# Surrogate-model predictions for materials that may not exist (not first-principles results)

tetragonal AlMoGa₁₄ (space group No. 123) was studied in ML-DFT-r2SCAN, where its elastic modulus c13 equals 54 GPa.

Ti2CrGaNi18S2 (space group Cm) was studied in ML-DFT-r2SCAN, where its elastic modulus c13 equals 135 GPa.